Surrogate-model predictions

We ran ML-estimated HSE06 on Na on Hf's site next to Si on Hf's site in HfZrO4 (Pc) (an ordered alloy) and found that its binding energy E<sub>b</sub> for Na<sub>Hf</sub>′′′ + Si<sub>Hf</sub>′′ -> (Na<sub>Hf</sub>-Si<sub>Hf</sub>)′′′′′ (energy released on pairing) is -0.42 eV.
We ran estimated HSE06 on a Fe<sub>i</sub>-C<sub>O</sub> pair in monoclinic HfO<sub>2</sub> (P2<sub>1</sub>/c) and found that its binding energy E<sub>b</sub> for C<sub>O</sub><sup>••••••</sup> + Fe<sub>i</sub><sup>••</sup> -> (C<sub>O</sub>-Fe<sub>i</sub>)<sup>••••••••</sup> (energy released on pairing) is -1.92 eV.
We ran ML-predicted HSE06 on Ni on Si's site next to interstitial Cr in diamond cubic Si (Fd-3m) and found that its binding energy E<sub>b</sub> for E<sub>F</sub> at the VBM (energy released on pairing) is 0.58 eV.
When N on O's site next to interstitial Mn in rhombohedral LaAlO3 (R-3c) is calculated with ML-predicted HSE06, the binding energy E<sub>b</sub> for neutral pair from neutral constituents (energy released on pairing) is 2.46 eV.
When a H<sub>i</sub>-Ge<sub>Si</sub> pair in 3C-SiC (F-43m) is calculated with ML-HSE06, the binding energy E<sub>b</sub> for Ge<sub>Si</sub><sup>×</sup> + H<sub>i</sub>′ -> (Ge<sub>Si</sub>-H<sub>i</sub>)′ (energy released on pairing) is -0.09 eV.
When an Y<sub>Zn</sub>-Si<sub>Zn</sub> pair in InGaZnO<sub>4</sub> (P2/m) (ordered alloy structure) is calculated with estimated HSE06, the binding energy E<sub>b</sub> for Si<sub>Zn</sub><sup>••</sup> + Y<sub>Zn</sub><sup>•</sup> -> (Si<sub>Zn</sub>-Y<sub>Zn</sub>)<sup>•••</sup> (energy released on pairing) is -0.47 eV.
We ran surrogate HSE06 on a Sc<sub>Ga</sub>-Al<sub>Ga</sub> pair in β-Ga<sub>2</sub>O<sub>3</sub> and found that its binding energy E<sub>b</sub> for E<sub>F</sub> at midgap (energy released on pairing) is 0.02 eV.
When a Zr<sub>C</sub>-S<sub>C</sub> pair in cubic diamond (C) is calculated with ML-HSE06, the binding energy E<sub>b</sub> for E<sub>F</sub> at the VBM (energy released on pairing) is -0.17 eV.